crystal	symmetry	theory	remark	result
P-3m1 PtTe2(0001) on R-3c LaCuO3(11-20)	-	ML-r²SCAN+rVV10	this method failed a lab check	work of separation 0.9 J/m²
monoclinic diniobium pentoxide (Nb₂O₅)	P2₁/m	ML-r²SCAN+rVV10	-	mean electron effective mass 1.2 m_e
rhombohedral CuHgO₂(011̄5) surface	R3̄m	an ML model of the study of adsorption in HSE06+D4 (starting from r²SCAN's structures)	-	adsorption energy of O by HSE06+D4 3.2 eV
monoclinic Cs₂NpSn₂Te₄S	P2/m	ML-r²SCAN+rVV10	-	hole mass 0.6 m_e
tetragonal CuPPo(110) surface	I4̄	ML-r²SCAN+rVV10	-	surface energy 0.4 J/m2
tetragonal In₄N₂(100) surface	P4₂nm	ML-RPBE	-	adsorption energy of H by RPBE -0.2 eV
amorphous Ga46Mg35Y19 oxynitride with 50% N	-	ML-r2SCAN	a learned potential made the glass	static dielectric constant 14
monoclinic Mg₅ZnO₆	C2/m	ML-r²SCANh	-	electronic permittivity 3.2
Sb(0001) on top of HfSi₂(101)	-	ML-r²SCAN+rVV10	this method failed a lab check	work of separation 0.8 J/m²
tetragonal Ge₂ClF₃	I4̄2m	ML-r²SCAN+rVV10	-	formation energy -1.9 eV/atom
tetragonal Bi₂OS₂(001) on top of TiO₂(112) [I4₁/amd]	-	ML-r²SCAN+rVV10 with HSE06 band edges	-	valence offset (film less substrate) 2.6 eV
Sr2HfS4	I4/mmm	ML-r²SCAN+rVV10	-	hole mass 1.0 m_e
CdZr4(PO4)6	R-3	ML-r2SCAN	without LO-TO splitting	highest zone-center phonon frequency 1238 cm-1
hexagonal Sm₃BeCrS₇	P6₃	ML-r²SCAN and PBEsol+U	-	static dielectric constant 17
amorphous HfAlZrOx (Hf:Al:Zr = 77:20:3)	-	ML-r²SCAN+rVV10	a learned potential made the glass	Young's modulus 154 GPa
Al₀.₆₂₅In₀.₃₇₅Sb/AlSb₀.₈₁₂₅As₀.₁₈₇₅ on InAs₀.₁₈₇₅Sb₀.₈₁₂₅(110)	-	ML-HSE06+SOC	this method failed a lab check	hole barrier from the first layer into the second 0.1 eV